Estimates from a network trained on simulations for known or invented materials

When Al$_2$O$_6$SnZn (space group P1) is calculated with ML-DFT-r2SCAN, the low-frequency dielectric constant is 12.

When H-terminated diamond(111) covered by CaSi is calculated with ML-r2SCAN with HSE06 band edges (remark: this method failed a lab check), the Schottky barrier Φ$_n$ is 3.4 eV.

We ran ML-DFT-r2SCAN on the (001) surface of Se2Si (space group Pnma) and found that its ΔE_C* (r2SCAN) is 4.6 eV.

When Mg on Al's site in ScAl3N4 (space group Cm) is calculated with ML-r2SCAN with HSE06 band edges (remark: further charges may be stable), the (0/-) acceptor level above the valence band is 0.9 eV.

We ran ML-r2SCAN+rVV10 on C$_{14}$H$_{12}$CdN$_8$S$_2$ (space group P-1) and found that its conduction-band effective mass is 7 mₑ.

We ran ML-r2SCAN+rVV10 with HSE06 band edges on Al$_3$Sc(111) bonded to scheelite-type SrMoO$_4$(112) and found that its Schottky barrier Φ$_n$ is 0.7 eV.

We ran ML-DFT-r2SCAN on amorphous Si-Y-Ca-O-N (cation ratio Si:Y:Ca = 67:31:2, N/(N+O) = 0.58) (remark: a learned potential made the glass) and found that its static dielectric constant is 12.

When Al$_2$Au$_3$Zn$_6$Zr (space group P4/mmm) is calculated with ML-DFT-r2SCAN, the Drude plasma frequency is 5.1 eV.

We ran ML-r2SCAN+U on MgO$_{20}$V$_4$W$_4$ (space group P1) and found that its estimated electronic band gap is 0.6 eV.

We ran ML-RPBE on Fe$_4$Hf$_6$Zn (0001) (space group P3) and found that its E$_{ads}$(O) from RPBE is -2.6 eV.

When amorphous Ge–Si–As–Te (10 at.% Ge, 6 at.% Si, 23 at.% As and 61 at.% Te) is calculated with ML-DFT-HSE06 (remark: a learned potential made the glass), the estimated band gap excluding tail states is 1.4 eV.

We ran ML-r2SCAN+rVV10 on the (010) surface of Ru2Ga (space group Pnma) and found that its surface formation energy is 2.3 J m-2.

When an In$_{0.6875}$Al$_{0.3125}$P/Hg$_{0.3125}$Zn$_{0.6875}$Se heterostructure (substrate: GaP(001)) is calculated with ML-HSE06 + spin-orbit coupling (remark: this method failed a lab check), the valence band discontinuity ΔE$_v$ (positive if higher in In$_{0.6875}$Al$_{0.3125}$P) is 0.0 eV.

We ran ML-DFT-r2SCAN on B$_2$GaTa$_5$ (space group I4/mcm) and found that its rigidity modulus is 158 GPa.

We ran ML-DFT-r2SCAN on platinum containing dissolved sulfur at 750 kelvin and found that its grain boundary segregation free energy is -1.2 eV.

When amorphous AlZrTiO$_x$ (Al:Zr:Ti = 70:20:10) is calculated with ML-r2SCAN+rVV10 (remark: a learned potential made the glass), the ΔE$_f$ is -3.3 eV atom⁻¹.

We ran ML-DFT-r2SCAN on ordered LiSrSb$_{0.75}$As$_{0.25}$ (space group Pmc2$_1$) and found that its isotope-pure κ$_{ph}$ at T = 300 K, averaged over directions (BTE, r2SCAN) is 2.0 W/(m·K).

When N$_3$V$_3$W (space group P-3m1) is calculated with ML-DFT-r2SCAN, the rigidity modulus is 183 GPa.

We ran ML-r2SCAN+rVV10 on CuPd(110) bonded to shcherbinaite-type V$_2$O$_5$(001) (remark: this method failed a lab check) and found that its interfacial cleavage energy is 0.9 J m-2.

When CsF$_5$U (space group P2$_1$/c) is calculated with ML-r2SCAN+U, the ΔE$_f$ is -3.8 eV atom⁻¹.

We ran ML-DFT-r2SCAN on BaZn2Cu2SiTe6 (space group C2/c) and found that its conduction-band effective mass is 0.5 mₑ.

We ran ML-r2SCAN+rVV10 on IrSiTa (space group F-43m) and found that its estimated electronic band gap is 1.1 eV.

We ran ML-r2SCAN with hybrid band edges on the 4H-SiC–Sn$_2$Ga$_2$O$_7$ interface (remark: a learned potential made the glass; this method failed a lab check) and found that its conduction-band offset ΔE$_c$ (Sn$_2$Ga$_2$O$_7$ relative to 4H-SiC) is -1.8 eV.

When an In$_{0.0625}$Al$_{0.6875}$Ga$_{0.25}$As/In$_{0.75}$Ga$_{0.25}$As$_{0.875}$P$_{0.125}$ heterostructure (substrate: Al$_{0.1875}$Ga$_{0.8125}$P(001)) is calculated with ML-HSE06 + spin-orbit coupling (remark: this method failed a lab check), the valence band discontinuity ΔE$_v$ (positive if higher in In$_{0.0625}$Al$_{0.6875}$Ga$_{0.25}$As) is -0.5 eV.